Formula & Functional & Free energy of segregation to grain boundaries [eV] \\
\hline
Pb in Ir at 500 K & ML-r2SCAN & -1.32 \\
Pd host with P solute at T = 650 K & ML-r2SCAN & -1.28 \\
Ni host with Ti solute at T = 700 K & ML-r2SCAN & -0.39 \\
Tc in W at 600 K & ML-r2SCAN & -0.63 \\
C in Ru at 600 K & ML-r2SCAN & -1.07 \\
In dissolved in Co (hcp) at 550 K & ML-r2SCAN & -0.59 \\
Cu host with N solute at T = 400 K & ML-r2SCAN & -0.68 \\
Ir host with Au solute at T = 850 K & ML-r2SCAN & -0.67 \\
Tc in Cu at 500 K & ML-r2SCAN & -0.30 \\
Ag host with Fe solute at T = 600 K & ML-r2SCAN & -0.10 \\
Ta host with Be solute at T = 500 K & ML-r2SCAN & -1.78 \\
Co host with In solute at T = 900 K & ML-r2SCAN & -0.67 \\
Al host with Zr solute at T = 500 K & ML-r2SCAN & -0.45 \\
Bi in Co at 700 K & ML-r2SCAN & -1.06 \\
Mo host with H solute at T = 800 K & ML-r2SCAN & -0.81 \\
Pt host with Mn solute at T = 550 K & ML-r2SCAN & 0.09 \\
Cu host with Se solute at T = 500 K & ML-r2SCAN & -0.83 \\
Cu host with Au solute at T = 400 K & ML-r2SCAN & -0.34 \\
H in Ir at 900 K & ML-r2SCAN & -0.53 \\
Te in Ti at 600 K & ML-r2SCAN & -0.45 \\
Ta host with Ru solute at T = 600 K & ML-r2SCAN & -0.44 \\
Pt host with Bi solute at T = 800 K & ML-r2SCAN & -0.67 \\
Ni host with B solute at T = 450 K & ML-r2SCAN & -1.63 \\
P in Ni at 400 K & ML-r2SCAN & -1.08 \\
B in Ni at 650 K & ML-r2SCAN & -1.61 \\
Ru host with H solute at T = 800 K & ML-r2SCAN & -0.49 \\
As in Ni at 450 K & ML-r2SCAN & -0.66 \\
Ru host with Al solute at T = 800 K & ML-r2SCAN & -0.36 \\
Al host with Mg solute at T = 900 K & ML-r2SCAN & -0.31 \\
Ag host with Tc solute at T = 600 K & ML-r2SCAN & -0.04 \\
Ni host with Ge solute at T = 750 K & ML-r2SCAN & -0.37 \\
Ag host with K solute at T = 800 K & ML-r2SCAN & -0.79 \\